These calculated values have been blurred a little, so none is exact

ordered ferroelectric Hf₀.₅Zr₀.₅O₂, Inᵢ diffusion, +1 charge state / approximate r2SCAN / [1 0 0] migration barrier 1.54 eV
monoclinic ZrO₂, La_Zr-V_O / approximate HSE06 / E_bind (La_Zr⁰ + V_O⁺² → (La_Zr-V_O)⁺², positive = bound) 0.34 eV
4H-SiC, S_C-Hᵢ / approximate HSE06 (remark: S_C–H_i(+3) is lower with its parts further apart) / (+3/+1) level relative to the valence band maximum 1.05 eV
baddeleyite-type HfO₂, F_O-La_Hf / approximate HSE06 / (+1/0) level relative to the valence band maximum 0.7 eV
cubic Y₂O₃ (space group Ia3̄), Cl_O center / approximate HSE06 / (+1/0) level relative to the valence band maximum 5.1 eV
alpha-quartz SiO₂, V_Si-Liᵢ / approximate HSE06 (remark: v_Si(-3) may not be converged) / E_bind (V_Si⁻³ + Liᵢ⁺¹ → (V_Si-Liᵢ)⁻², positive = bound) 5.12 eV
zircon-type HfSiO₄, Si_Hf center / approximate HSE06 / (+1/0) level relative to the valence band maximum 0.18 eV
WS2 (space group P63/mmc), Au migration by the interstitial mechanism, bulk 2H, charge +1 / approximate r2SCAN (remark: r2SCAN's barrier changed by -0.10 eV from the smaller supercell to the larger, so it may not be converged in the cell's size) / migration energy in the (0 0 1) plane 0.19 eV